# ML estimates for materials that may not exist

ML-r²SCAN run on orthorhombic MgInGa₂ (space group Pmmn) finished: shear elastic modulus = 14 GPa
ML-r2SCAN+rVV10 run on Fe (110) bonded to Al₂SiO₅ (001) (remark: this method failed a lab check) finished: separation work = 1.3 J/m2